Estimates for ideal, clean interfaces

- Rh(111) deposited on B-terminated rhenium diboride-structured ReB2(0001): estimated r2SCAN+rVV10 (remark: this method has passed no lab check, and failed one on pairs that react) work of separation 4.05 J/m²
- Fm-3m ScSe(100) on Fd-3m YIr2(100): estimated r2SCAN+rVV10 work of separation 2.35 J/m²
- tetragonal ZnGeP2(110) on a rhombohedral KBrO3(11-20) substrate: estimated r2SCAN+rVV10 work of separation 1.01 J/m²
- Fm-3m LiI(100) on Fdd2 Sr3P4(100): estimated r2SCAN+rVV10 work of separation 0.68 J/m²
- Li(110) deposited on Zr-terminated orthorhombic perovskite-structured SrZrO3(101): estimated r2SCAN+rVV10 (remark: this method failed a lab check: a work of adhesion's change between two substrates) work of separation 1.13 J/m²
- cubic SrMg(100) on a rhombohedral B6P(10-11) substrate: estimated r2SCAN+rVV10 (remark: this method failed a lab check: work of separation) work of separation 2.88 J/m²
- cubic YIr2(110) on a cubic SrTiO3(110) substrate: estimated r2SCAN+rVV10 (remark: this method failed a lab check: work of separation) work of separation 1.9 J/m²
- cubic Co3O4(110) on a cubic SiGe(110) substrate: estimated r2SCAN+rVV10 work of separation 2.74 J/m²
- NiAl(110) on Si3N4(0001) (β-silicon nitride structure): estimated r2SCAN+rVV10 (remark: this method failed its lab check) work of separation 2.11 J/m²
- Cmcm YGe(001) on I4/mcm TiSb2(101): estimated r2SCAN+rVV10 work of separation 1.5 J/m²
- orthorhombic NbB(111) on an orthorhombic GeS(100) substrate: estimated r2SCAN+rVV10 (remark: this method failed a lab check: work of separation) work of separation 1.86 J/m²
- orthorhombic Ti9Se2(010) on an orthorhombic InI(111) substrate: estimated r2SCAN+rVV10 (remark: this method failed a lab check: work of separation) work of separation 1.21 J/m²